{"formula": "Ca2Pt4P3", "sg": "I-4m2", "xc": "ML-r²SCAN", "ω_p [eV]": 2.96}
{"formula": "Y3Ni3PdF4", "sg": "Pm", "xc": "ML-r²SCAN", "ω_p [eV]": 2.23}
{"formula": "SrLa2Fe3Si6", "sg": "P-1", "xc": "ML-r²SCAN", "ω_p [eV]": 1.32}
{"formula": "Cu12NiIr2Pd9", "sg": "Pmmm", "xc": "ML-r²SCAN", "ω_p [eV]": 4.52}
{"formula": "CaPt4Bi", "sg": "F-43m", "xc": "ML-r²SCAN", "ω_p [eV]": 3.60}
{"formula": "TiMoC2", "sg": "R3m", "xc": "ML-r²SCAN", "ω_p [eV]": 1.29}
{"formula": "Y6BPt3S2", "sg": "C2/m", "xc": "ML-r²SCAN", "ω_p [eV]": 2.73}
{"formula": "Pd2Cu9Au", "sg": "P4/mmm", "xc": "ML-r²SCAN", "ω_p [eV]": 6.58}
{"formula": "Ti12Zn3Te8Rh8", "sg": "P1", "xc": "ML-r²SCAN", "ω_p [eV]": 1.00}
{"formula": "CaPd4Al3", "sg": "R-3m", "xc": "ML-r²SCAN", "ω_p [eV]": 5.85}
{"formula": "ordered Ba1.5Ca0.5Zn", "sg": "P1", "xc": "ML-r²SCAN", "ω_p [eV]": 1.81}
{"formula": "HfZr2Sc6Re6", "sg": "C2", "xc": "ML-r²SCAN", "ω_p [eV]": 2.24}
{"formula": "Sc3Pd4P4", "sg": "Immm", "xc": "ML-r²SCAN", "ω_p [eV]": 2.59}
{"formula": "Sc2TiNb3C5", "sg": "R-3m", "xc": "ML-r²SCAN", "ω_p [eV]": 3.11}
{"formula": "TiRhAuZn", "sg": "Cmcm", "xc": "ML-r²SCAN", "ω_p [eV]": 2.95}
{"formula": "ZnCo20Cu3", "sg": "Pnnm", "xc": "ML-r²SCAN", "ω_p [eV]": 5.60}
{"formula": "Hf2Be6Cr3Rh3", "sg": "Immm", "xc": "ML-r2SCAN, from the Fermi surface", "mean free-carrier plasma frequency ω_pl [eV]": 2.38}
{"formula": "YbCr3Cu3Ge3PdPb", "sg": "R3m", "xc": "ML-r²SCAN", "ω_p [eV]": 2.70}
{"formula": "Co4PtZn3", "sg": "P4/mmm", "xc": "ML-r²SCAN", "ω_p [eV]": 5.42}
{"formula": "RhCuPtIn", "sg": "F-43m", "xc": "ML-r²SCAN", "ω_p [eV]": 5.31}
{"formula": "Ti5PtIn2", "sg": "I4/mcm", "xc": "ML-r²SCAN", "ω_p [eV]": 1.85}
{"formula": "YSc3Zn4Te2", "sg": "R-3m", "xc": "ML-r²SCAN", "ω_p [eV]": 2.75}
{"formula": "Ru3Pt5", "sg": "Pmm2", "xc": "ML-r²SCAN", "ω_p [eV]": 5.29}
{"formula": "Ca6Zn3Co4Ge12Ir6Rh11", "sg": "P-4m2", "xc": "ML-r²SCAN", "ω_p [eV]": 2.56}